Au3Br7V [Cmmm] was studied in ML-r2SCAN+U, where its formation energy from the elements equals -0.4 eV per atom.